Machine-learning estimates, not calculations

- monoclinic HfO2, Cu interstitial next to interstitial F: ML-HSE06 binding energy associated with Cu_i(+1) + F_i(-1) → Cu_i–F_i(0) 0.64 eV
- zinc-blende GaAs, nearest-neighbor pair of an extra, interstitial F atom and Sb substituting for Ga: ML-estimated HSE06 binding energy (positive if they attract) (Fermi level at the conduction band's bottom) 0.74 eV
- C (Fd-3m), Al on C's site next to interstitial Cu: ML-HSE06 energy lowering upon pairing, Al_C(-1) + Cu_i(0) → Al_C–Cu_i(-1) 0.4 eV
- 4H-SiC, Pt-on-C substitution adjacent to Cl occupying one C site: estimated HSE06 binding energy (positive if they attract) (Cl_C(+2) + Pt_C(0) → Cl_C–Pt_C(+2)) 1.16 eV
- beta-Ga2O3 (C2/m), one Ca atom in place of a host Ga atom directly beside one Te atom in place of a host O atom: ML-estimated HSE06 binding energy (positive if they attract) (Ca_Ga(0) + Te_O(+4) → Ca_Ga–Te_O(+4)) 2.11 eV
- monoclinic ZrO2, Y on the Zr sublattice directly beside one W atom in place of a host Zr atom: ML-predicted HSE06 binding energy in the neutral charge state 3.36 eV
- 2H-WSe2 (P63/mmc), Ti substituting for W immediately neighbouring Sn on the W sublattice: ML-estimated HSE06 pair binding energy at total charge -2 -0.18 eV
- wurtzite GaN, Sr atom occupying a Ga site beside P replacing a N atom: ML-HSE06 defect-pair binding energy for P_N(+1) + Sr_Ga(+1) + 2 h⁺ → P_N–Sr_Ga(+4) 1.91 eV
- α-quartz SiO2, nearest-neighbor pair of substitutional Y on the Si sublattice and a Mg atom occupying a Si site: ML-predicted HSE06 binding energy (positive if they attract) (Mg_Si(+1) + Y_Si(0) → Mg_Si–Y_Si(+1)) 2.76 eV
- rhombohedral LaAlO3 (R-3c), tin in place of one aluminum atom next to a chlorine interstitial: surrogate HSE06 binding energy at E_F = the conduction band's bottom 0.39 eV
- hexagonal BN, cadmium in place of one boron atom next to substitutional oxygen on the nitrogen sublattice: ML-predicted HSE06 energy gain upon Cd_B(-1) + O_N(+1) → Cd_B–O_N(0) 3.1 eV
- zinc-blende GaP (F-43m), single Ca atom replacing Ga next to a single Si atom replacing Ga: ML-estimated HSE06 binding energy (positive if they attract) (Ca_Ga(-1) + Si_Ga(+1) → Ca_Ga–Si_Ga(0)) 0.46 eV